Estimates, from a fitted model

Columns: ML-estimated work function Φ [eV]; ML-estimated bulk modulus [GPa]; ML-estimated thermal conductivity κ [W/(m K)]; ML-estimated temperature of fusion [kelvin]; ML-estimated atomic volume Ω [Å³]
Cu7H11: 4.69 68 8.7 670 7.7
PCH6I3N3: 4.95 10 1.30 460 18.0
Br3CF5N2Sn: 5.58 10 1.00 350 22
RbGe13: 3.89 53 11.7 830 23
La0.03Ce0.97B6.2: 2.57 170 43.3 2900 10.1
BaFe1.9Co0.1N2: 2.89 100 4.04 1600 15.2
CuFNS: 5.40 25 1.93 500 15.5
Zn3O4 (I-43d): 5.16 150 7.2 1500 11.2